Surrogate-model predictions

Crystal  Theory  Remark  Work of separation [J m-2]
P63/mmc Zr3Al3C5(0001) on P41212 Ti5Si4(100)  ML-estimated r2SCAN+rVV10  -  2.64
Cd(0001) (P6_3/mmc) deposited on ScS(100) (Fm-3m)  ML-estimated r2SCAN+rVV10  -  0.76
Pt(111) (Fm-3m) deposited on Os(10-10) (P6_3/mmc)  ML-estimated r2SCAN+rVV10  -  5.17
RuAl(110)/RhSi(110) (FeSi structure) interface  ML-estimated r2SCAN+rVV10  this method has passed no lab check, and failed one on pairs that react  3.59
ScSi(010) (Cmcm) deposited on ThTe(110) (Pm-3m)  ML-estimated r2SCAN+rVV10  -  1.95
Fddd TiSi2(111) on Pmmn Ag3Sn(001)  ML-estimated r2SCAN+rVV10  -  1.42
Cu2CdSiTe4(103) (I-42m) deposited on NaRhO2(0001) (R-3m)  ML-estimated r2SCAN+rVV10  -  0.76
MgCu2(110) (Fd-3m) deposited on TaSe3(001) (P2_1/m)  ML-estimated r2SCAN+rVV10  -  1.61
Gd2BiO2(101) (I4/mmm) deposited on YCuS2(001) (Pnma)  ML-estimated r2SCAN+rVV10  this method failed a lab check: work of separation  1.19
NiAl(110) (Pm-3m) deposited on FeP2(101) (Pnnm)  ML-estimated r2SCAN+rVV10  this method failed a lab check: work of separation  3.13
Bi(0001) on Li2CO3(001) (zabuyelite structure)  ML-estimated r2SCAN+rVV10  this method failed a lab check: a work of adhesion's change between two substrates  0.25
ScSb(100) (Fm-3m) deposited on Y5Si3(10-10) (P6_3/mcm)  ML-estimated r2SCAN+rVV10  -  1.72